Machine-learning estimates, not calculations

## monoclinic MoO2(100) with a MoP(10-10) overlayer
surrogate r²SCAN+rVV10 results
work of separation: 1.39 J/m²

## Im-3m W(110) on Fm-3m PbTe(110)
surrogate r²SCAN+rVV10 results
remark: this method failed a lab check: work of separation
work of separation: 1.92 J/m²

## Pnma PbCl2(100) on P4/nmm PbClF(001)
surrogate r²SCAN+rVV10 results
work of separation: 0.36 J/m²

## Cu2MgSiSe4(010) with a CaCd2P2(10-11) overlayer
surrogate r²SCAN+rVV10 results
work of separation: 0.49 J/m²

## Fm-3m Pt(100) on Fm-3m Co2MnSi(110)
surrogate r²SCAN+rVV10 results
work of separation: 4.73 J/m²

## ScB2(10−11) (aluminium diboride type)/Ni(001) interface
surrogate r²SCAN+rVV10 results
remark: this method has passed no lab check, and failed one on pairs that react
work of separation: 4.22 J/m²

## Pnma LaBO3(100) on Pnma NdBO3(100)
surrogate r²SCAN+rVV10 results
work of separation: 2.1 J/m²

## Sr3BiN(110) with a Ti2O(01-11) overlayer
surrogate r²SCAN+rVV10 results
remark: this method failed a lab check: work of separation
work of separation: 0.92 J/m²

## Bi2Te3(0001) with a Cu2CdSiSe4(010) overlayer
surrogate r²SCAN+rVV10 results
work of separation: 0.24 J/m²

## KLaO2(10-14) with a cubic C(110) overlayer
surrogate r²SCAN+rVV10 results
work of separation: 0.58 J/m²

## TlBiTe2(01-12) with a CaMg2As2(10-11) overlayer
surrogate r²SCAN+rVV10 results
work of separation: 0.45 J/m²

## Pm-3m NbRh3(111) on R-3c NdAlO3(0001)
surrogate r²SCAN+rVV10 results
remark: this method failed a lab check: work of separation
work of separation: 1.66 J/m²